Task: estimate the ML-r2SCAN+rVV10 result for 50.9SiO$_{2}$·18.3B$_{2}$O$_{3}$·30.8HfO$_{2}$ glass (remark: a learned potential made the glass).
Answer: E 62 GPa

Task: estimate the ML-r2SCAN+rVV10 with HSE06 band edges result for Ir(111) on AlF3(11−20) (rhombohedral trifluoride structure).
Answer: n-type barrier height 2.34 eV

Task: estimate the ML model of the study of a defect (r2SCAN, against HSE06's band edges) result for an aluminum-for-magnesium substitution in MoMgN$_{2}$ [R3m, rhombohedral] (remark: further charges may be stable).
Answer: E$_{form}$ (mid-gap Fermi level, growth conditions favoring the defect) 1.06 eV

Task: estimate the ML model of the study of adsorption in HSE06 (starting from r2SCAN+rVV10's structures) result for the (001) surface of InBiSe [Pnma, orthorhombic].
Answer: S adsorption energy (HSE06) 0.32 eV

Q: What does ML-r2SCAN+rVV10 give for Bi$_{12}$Ag$_{2}$Ti$_{9}$Zr$_{16}$ [P6mm, hexagonal]?
A: The ΔE$_{f}$ is -0.38 eV per atom.

Q: What does ML-r²SCAN give for a pair of Ga_Pt and Pt_Ga antisite defects in Ga$_{2}$Pt [Pa$\bar{3}$, cubic] (charge: 0)?
A: The antisite pair formation energy (nearby sites) is 1.91 eV.

Q: What does ML-r2SCAN+rVV10 give for a Bi(0001)/Zr-terminated orthorhombic perovskite-type SrZrO$_{3}$(101) stack (remark: this method failed a lab check)?
A: The interfacial work of separation is 0.43 J/m^2.

Q: What does ML-r²SCAN give for tin dissolved at low concentration in Mg [P6$_{3}$/mmc, hexagonal]?
A: The enthalpy of solution from the pure element is -0.31 eV.

Task: estimate the ML-r2SCAN+rVV10 with HSE06 band edges result for a selenium vacancy in Cr$_{2}$MnSe$_{2}$S$_{2}$ [F$\bar{4}$3m, cubic] (remark: further charges may be stable).
Answer: transition level ε(0/+1) measured from the VBM 0.93 eV

Q: What does ML-r²SCAN give for the crystalline Al$_{3}$Mo/a-HfSiO$_{4}$ interface, with 4.5 interfacial O atoms per nm² (remark: a learned potential made the glass; this method failed a lab check)?
A: The effective work function is 4.01 eV.

Q: What does ML-r2SCAN with HSE06 band edges give for GaAs(110) with a Rh$_{3}$Se$_{8}$ overlayer (remark: this method failed a lab check)?
A: The n-type barrier height is 0.69 eV.

Q: What does ML-r²SCAN give for Ca5Zr4Ni2P2N3 [P1]?
A: The shear modulus G is 51 GPa.

Task: estimate the ML-DD-RSH-CAM result for an iridium-for-lithium substitution in Li$_{3}$BS$_{3}$ [Pnma, orthorhombic] (remark: further charges may be stable).
Answer: transition level ε(-1/0) measured from the VBM 4.40 eV

Q: What does ML-r²SCAN give for the (112) surface of ReNbZnON$_{3}$ [P$\bar{4}$m2, tetragonal]?
A: The surface energy is 1.53 J/m^2.

Task: estimate the ML-r²SCAN result for the (40$\bar{1}$) surface of GaCo$_{2}$Fe$_{8}$ [C2/m, monoclinic].
Answer: E$_{vac}$ − E$_{F}$ 4.23 eV

Task: estimate the ML-r2SCAN+rVV10 result for CsPaS3 [Pm-3m].
Answer: ΔE$_{f}$ -1.86 eV per atom

Task: estimate the ML-r²SCAN result for the (130) surface of CaNaAsO$_{4}$ [Cmcm, orthorhombic] (from the bulk band edges).
Answer: E$_{vac}$ − E$_{VBM}$ 6.57 eV

Q: What does ML-r2SCAN, quasi-harmonic to first order give for Zr$_{3}$ScC$_{4}$ [I4/mmm, tetragonal]?
A: The r²SCAN orientation-averaged coefficient of linear thermal expansion at room temperature is 6.3 ×10⁻⁶ K⁻¹.

Task: estimate the ML-r2SCAN+rVV10 result for SmRh(100) on Ac(100) (remark: this method failed a lab check).
Answer: interfacial work of separation 3.17 J/m^2

Task: estimate the ML-r²SCAN result for ordered Mg$_{0.2}$Zn$_{0.8}$O [I$\bar{4}$, tetragonal] (remark: without LO-TO splitting).
Answer: highest optical phonon frequency at Γ 546 1/cm

Task: estimate the ML-HSE06 + spin-orbit coupling result for the interface of In$_{0.4375}$Al$_{0.5625}$As$_{0.875}$P$_{0.125}$ with In$_{0.4375}$Ga$_{0.5625}$P on Ge(110) (remark: this method failed a lab check).
Answer: conduction band offset of In$_{0.4375}$Ga$_{0.5625}$P with respect to In$_{0.4375}$Al$_{0.5625}$As$_{0.875}$P$_{0.125}$ 0.10 eV

Task: estimate the ML-r2SCAN+rVV10 with HSE06 band edges result for Ba$_{2}$NF(01$\bar{1}$2) deposited on CaF$_{2}$(111), lattice match 2.
Answer: valence band offset of Ba$_{2}$NF with respect to CaF$_{2}$ 6.99 eV

Q: What does ML-r2SCAN with HSE06's shift give for 63HfO$_{2}$·23.3K$_{2}$O·7.5B$_{2}$O$_{3}$·6.2P$_{2}$O$_{5}$ glass (remark: a learned potential made the glass; this method failed a lab check)?
A: The estimated band gap energy by the Tauc method is 5.65 eV.

Q: What does ML-r²SCAN give for In$_{3}$TiSr$_{3}$ [Imm2, orthorhombic]?
A: The estimated bandgap is 0.00 eV.

Task: estimate the ML-r²SCAN result for In$_{2}$Hf$_{3}$N$_{6}$ [R$\bar{3}$c, rhombohedral].
Answer: electronic part of the relative permittivity at the r²SCAN level 8.2

Task: estimate the ML-r²SCAN result for a neutral copper vacancy in Al$_{8}$Cu$_{4}$Ba [I4/mmm, tetragonal] (copper-rich environment).
Answer: defect formation energy 0.91 eV

Task: estimate the ML-r2SCAN+rVV10 result for Cu$_{2}$AcNa$_{3}$As$_{2}$S$_{8}$ [P4/nmm, tetragonal].
Answer: conduction-band effective mass 0.60 m₀

Task: estimate the ML-r²SCAN result for ordered Zr$_{0.5}$Ti$_{0.5}$Ge [P4/mmm, tetragonal].
Answer: bulk modulus B$_{0}$ 124 GPa

Q: What does ML-r²SCAN give for the (010) surface of Al$_{3}$ZnMg$_{2}$ [Cm, monoclinic]?
A: The E$_{vac}$ − E$_{F}$ is 4.09 eV.

Task: estimate the ML-r2SCAN+rVV10 result for 31.4Ta$_{2}$O$_{5}$·57.1HfO$_{2}$·11.4Al$_{2}$O$_{3}$ glass (remark: a learned potential made the glass).
Answer: formation energy -3.32 eV per atom

Task: estimate the ML-r2SCAN with hybrid band edges result for a film of a-N$_{2}$Si$_{2}$O$_{7}$ on GaN (remark: a learned potential made the glass; this method failed a lab check).
Answer: conduction band offset (N$_{2}$Si$_{2}$O$_{7}$ minus GaN) 2.91 eV

Q: What does ML-HSE06 on a learned potential's paths give for silver diffusing interstitially in Ag$_{3}$AsS$_{4}$ [I4$_{1}$/a, tetragonal] (ion charge: 1, path: the easiest)?
A: The migration barrier is 0.18 eV.